Machine-learning estimates, not calculations

1. SnO2(101) (rutile type)–Sb(0001) interface: ML-estimated r²SCAN+rVV10 (remark: this method failed a lab check: a work of adhesion's change between two substrates) separation work 0.64 J/m^2